Estimates for ideal, clean interfaces

an AgTaF6(001) [P42/mcm]/ZnP2(001) [P43212] stack was studied in ML-predicted r2SCAN+rVV10, where its work of separation W_sep equals 0.8 J/m2.